Estimated by a model fitted to DFT

monoclinic zirconia [P21/c, monoclinic], Hf–Cl defect pair (Hf_Zr–Cl_O); ML-DFT-HSE06 (remark: shallow levels aren't counted); transition level below conduction band (0/-1): 0.18 eV
hafnium oxide [Pca21, orthorhombic], Ti–P defect pair (Ti_Hf–P_O); ML-estimated DFT-HSE06 (remark: shallow levels aren't counted); transition level above valence band (+1/-1): 2.73 eV
diamond cubic Si [Fd-3m], interstitial N next to interstitial Si; ML-predicted DFT-HSE06; binding energy (positive if they attract) (N_i(0) + Si_i(+1) → N_i–Si_i(+1)): 3.5 eV
beta-gallium oxide [C2/m, monoclinic], Re–Ge defect pair (Re_Ga–Ge_Ga); ML-estimated DFT-HSE06; binding energy (positive if they attract) (Fermi level at the conduction band's bottom): 0 eV